Estimated by a model fitted to DFT

[surrogate HSE06] 4H-SiC (P63mc), Li at an interstitial site as a nearest neighbour of the In-on-Si substitution: E_B (neutral) = 3.56 eV
[ML-HSE06] diamond cubic Si (Fd-3m), Ru on Si's site next to Zn on Si's site: binding energy with pair and constituents neutral = 2.76 eV
[ML-estimated HSE06] monoclinic HfO2, Y replacing a Hf atom next to an O interstitial: binding energy (positive if they attract) (Y_Hf(-1) + O_i(0) → Y_Hf–O_i(-1)) = 0.34 eV
[ML-HSE06] h-BN (P63/mmc), Na substituting for B as a nearest neighbour of the As_B substitutional defect: binding energy of the +1 complex = 2.6 eV
[ML-HSE06] β-Si3N4 (P63/m), Be on Si's site next to interstitial O: Fermi-level-dependent binding energy at the valence band's top = 1.83 eV
[surrogate HSE06] 2H-WSe2, substitutional In on the W sublattice next to Zn on the W site: E_B (neutral) = 0.62 eV
[estimated HSE06] beta-Ga2O3 (C2/m), Ca_Ga substitutional defect and a single P atom replacing O side by side: binding energy at E_F = the conduction band's bottom = -0.87 eV
[estimated HSE06] MgO (Fm-3m), nearest-neighbor pair of substitutional S on the O sublattice and Lu at a Mg site: binding energy (positive if they attract) (Fermi level at the valence band's top) = -1.01 eV
[ML-HSE06] 2H-MoS2 (P63/mmc), nearest-neighbor pair of a La atom occupying a Mo site and Br replacing a S atom: energy lowering upon pairing, Br_S(+1) + La_Mo(-1) → Br_S–La_Mo(0) = 0.59 eV
[ML-HSE06] hexagonal La2O3 (P-3m1), P on the O site next to Sr on the La site: binding energy (positive if they attract) (P_O(-1) + Sr_La(-1) → P_O–Sr_La(-2)) = -0.05 eV
[estimated HSE06] alpha-quartz SiO2 (P3221), B substituting for Si and an extra Cr atom between lattice sites on neighbouring sites: binding energy of the +1 complex = 3.77 eV
[surrogate HSE06] wurtzite GaN, Hf at a site normally held by Ga in the first coordination shell of a single Cl atom replacing N: complex binding energy for total charge +1 = 0.17 eV
[ML-HSE06] tetragonal rutile SnO2, interstitial C beside Y at a Sn site: energy gain upon Y_Sn(-1) + C_i(+2) → Y_Sn–C_i(+1) = 1.42 eV
[surrogate HSE06] CaF2 (Fm-3m), 1NN complex of a single As atom replacing Ca with the Sn_Ca substitutional defect: energy gain upon As_Ca(-1) + Sn_Ca(0) → As_Ca–Sn_Ca(-1) = 1.24 eV
[estimated HSE06] rhombohedral LaAlO3, Mn interstitial and Zn on the Al sublattice side by side: binding energy with pair and constituents neutral = 3.51 eV
[ML-estimated HSE06] theta-Al2O3, N occupying one O site as a nearest neighbour of As substituting for O: binding energy for E_F pinned at the conduction band's bottom = -0.4 eV
[ML-estimated HSE06] wurtzite BeO, complex of Nb on the Be site and a Sr atom occupying a Be site: neutral-state association energy = 0.57 eV
[ML-HSE06] sphalerite-type CdTe, nearest-neighbor pair of substitutional Na on the Cd sublattice and substitutional Ca on the Cd sublattice: binding energy (positive if they attract) (Ca_Cd(0) + Na_Cd(-1) → Ca_Cd–Na_Cd(-1)) = -0.01 eV
[ML-HSE06] zinc-blende BAs, Hf at a site normally held by B paired with the Te-on-As substitution at nearest-neighbour distance: binding energy for Hf_B(+1) + Te_As(+1) + 2 e⁻ → Hf_B–Te_As(0) = -0.16 eV
[ML-estimated HSE06] Hf0.5Zr0.5O2 in hafnia's polar orthorhombic form, with Hf and Zr in alternate (001) planes, La on Hf's site next to a vacancy of Hf: stabilization energy of the pair in La_Hf(-1) + v_Hf(0) → La_Hf–v_Hf(-1) = 0.86 eV
[ML-predicted HSE06] 2H-AlN, nearest-neighbor pair of tungsten in place of one aluminum atom and germanium in place of one aluminum atom: binding energy (positive if they attract) (Ge_Al(+1) + W_Al(0) → Ge_Al–W_Al(+1)) = 0.06 eV
[ML-HSE06] tetragonal SrTiO3, Hf_Ti substitution next to a fluorine interstitial: binding energy of the complex formed via Hf_Ti(0) + F_i(+1) → Hf_Ti–F_i(+1) = 0.06 eV
[surrogate HSE06] c-In2O3, nearest-neighbour configuration of Sc on the In sublattice and Sc at a site normally held by In: binding energy associated with Sc_In(0) + Sc_In(+1) → Sc_In–Sc_In(+1) = 0.22 eV
[ML-estimated HSE06] argutite (GeO2), C on O's site next to interstitial Fe: charge-neutral pair binding energy = 3.27 eV
[ML-predicted HSE06] InGaZnO4 (P2/m), Y on Zn's site next to interstitial H, an ordered alloy: defect-pair binding energy for Y_Zn(+1) + H_i(+1) → Y_Zn–H_i(+2) = -0.18 eV
[ML-predicted HSE06] wurtzite ZnO, Mo_Zn-V_O pair: pair binding energy for a Fermi level at the valence band's top = -2.36 eV
[ML-HSE06] orthorhombic Si2N2O, substitutional B on the Si site and the Fe_i defect side by side: fixed-charge binding energy for B_Si(-1) + Fe_i(+1) → B_Si–Fe_i(0) = 1.54 eV
[ML-HSE06] monoclinic ZrO2, Mg in place of one Zr atom next to substitutional S on the O sublattice: binding energy (positive if they attract) (Mg_Zr(0) + S_O(+6) → Mg_Zr–S_O(+6)) = 3.28 eV
[surrogate HSE06] cuprite Cu2O, Be atom at an interstitial site next to an extra, interstitial Mn atom: binding energy of the 0 complex = 0.65 eV
[ML-estimated HSE06] cubic GaAs, nearest-neighbor pair of a Cr_i interstitial and Hf replacing a Ga atom: binding energy (attraction positive) for Hf_Ga(+1) + Cr_i(0) → Hf_Ga–Cr_i(+1) = 0.31 eV
[ML-HSE06] zircon-type HfSiO4, Ti_Hf-Na_i pair: binding energy (positive if they attract) (between neutral defects) = 3.98 eV